LaCu2/Si(100) contact, with segregated Pt by ML-r2SCAN meta-GGA => specific interface energy γi -0.8 J m-2
yttrium oxyorthosilicate (Y2SiO5) (C2/c) by ML-r2SCAN, quasi-harmonic to first order => αV/3 at 300 K (r2SCAN) 6 10⁻⁶/K
YSb(100)/ThP(100) interface by ML-r2SCAN+rVV10 (remark: this method failed a lab check) => work of separation 1.2 J m-2
ScZrMnB6 (Pbam), neutral Mn vacancy, Mn-rich by ML-r2SCAN meta-GGA => formation energy 2.7 eV
ZrPdF6 (R-3), F vacancy hopping, ion charge: -1, path: the easiest by ML-HSE06 on a learned potential's paths => Em 0.6 eV
Cs5Nb2Se4Cl9 (Immm) by ML-r2SCAN and r2SCAN+rVV10 => static dielectric constant κ 6.1
Ta2Ni3S8 (Pbam), (1 1 1)-oriented surface, from the bulk band edges by ML-HSE06 hybrid DFT => VBM depth below vacuum 6.0 eV
Ga0.4375In0.5625As–AlAs heterointerface, coherently strained to (001)-oriented GaAs by ML-HSE06 with spin–orbit coupling (remark: this method failed a lab check) => Ec(AlAs) - Ec(In0.5625Ga0.4375As) 0.5 eV
A15 molybdenum, Si in dilute solid solution by ML-r2SCAN meta-GGA => solution enthalpy referenced to the pure solute element -0.8 eV
Bi0.5La0.5LuO3–Sr0.5Ba0.5TiO3 heterointerface, coherently strained to (001)-oriented Ba0.5Pb0.5ZrO3 by an ML model of a dielectric-dependent hybrid with spin–orbit coupling (remark: this method failed a lab check) => Ec(Ba0.5Sr0.5TiO3) - Ec(La0.5Bi0.5LuO3) -1.4 eV
Mn4Cu2SnSi (P-4m2) by ML-r2SCAN meta-GGA => ΔHf -0.1 eV atom⁻¹
Cs2SnI6 (P1) by ML-r2SCAN meta-GGA => shear modulus 3.6 GPa
a-C26S74 (2.414 g/cc) by ML-r2SCAN+rVV10 (remark: a learned potential made the glass) => formation energy per atom 0.2 eV atom⁻¹
LaMn4NiP5 (I-4m2) by ML-r2SCAN meta-GGA => plasma frequency 2.0 eV
Ta-terminated Ta2N(0001) covered by Rh(001) by ML-r2SCAN+rVV10 (remark: this method failed a lab check) => work of separation 6.6 J m-2
Ir(111) on WO3(010) (monoclinic tungsten trioxide structure) by ML-r2SCAN+rVV10 with HSE06 band edges => electron Schottky barrier 0.1 eV